Estimates, from a fitted model

Just to confirm, the room-temperature ML-estimated direct band gap of Ge$_{3}$Te$_{3}$Ru is 0.11 eV.